Surrogate-model predictions

With surrogate r²SCAN+rVV10, we obtain for Fm-3m Au(111) on P63/mcm Hf5Ge3(0001) a W_sep of 3.7 J/m². With surrogate r²SCAN+rVV10, we obtain for R-3c InF3(01-12) on R-3m RbTbSe2(10-14) a W_sep of 0.7 J/m².